Values estimated by a neural network for possibly hypothetical materials:

monoclinic cesium yttrium pyrophosphate (P2₁, #4), at 300 K
functional: ML-r2SCAN meta-GGA
phonon frequency below which 90% of the heat is carried: 340 1/cm

NaIn$_{4}$S$_{3}$N$_{5}$ (C2/m, monoclinic), at T = 300 K
functional: ML-r2SCAN meta-GGA
phonon frequency below which 90% of the heat is carried: 152 1/cm

Ag$_{2}$Ga$_{2}$Te$_{3}$Se (C2, monoclinic), at T = 300 K
functional: ML-r²SCAN+rVV10
phonon frequency below which 90% of the heat is carried: 81 1/cm

Y2O2Se (P-3m1), at 300 K
functional: ML-r2SCAN meta-GGA
phonon frequency below which 90% of the heat is carried: 172 1/cm

Ca$_{2}$TaMoN$_{5}$ (Cmc2$_{1}$, orthorhombic), at T = 300 K
functional: ML-r2SCAN meta-GGA
phonon frequency below which 90% of the heat is carried: 226 1/cm

triclinic CuSbO₃F (P1̄), at 300 K
functional: ML-r2SCAN meta-GGA
phonon frequency below which 90% of the heat is carried: 184 1/cm

Ba$_{2}$Mg$_{3}$MnGa$_{4}$S$_{12}$ (P$\bar{4}$, tetragonal), at T = 300 K
functional: ML-r²SCAN+rVV10
phonon frequency below which 90% of the heat is carried: 112 1/cm

Ca3MgV4O14 (R-3), at 300 K
functional: ML-r²SCAN+U
phonon frequency below which 90% of the heat is carried: 285 1/cm

HgPb$_{3}$O$_{4}$ (Pmn2$_{1}$, orthorhombic), at T = 300 K
functional: ML-r2SCAN meta-GGA
phonon frequency below which 90% of the heat is carried: 151 1/cm

Nd$_{3}$RhO$_{7}$ (Amm2, orthorhombic), at T = 300 K
functional: ML-r2SCAN meta-GGA
phonon frequency below which 90% of the heat is carried: 193 1/cm

LaPr$_{3}$Cd$_{4}$C$_{4}$O$_{16}$ (P2$_{1}$, monoclinic), at T = 300 K
functional: ML-r2SCAN meta-GGA
phonon frequency below which 90% of the heat is carried: 113 1/cm

GaS$_{2}$ (P$\bar{1}$, triclinic), at T = 300 K
functional: ML-r²SCAN+rVV10
phonon frequency below which 90% of the heat is carried: 128 1/cm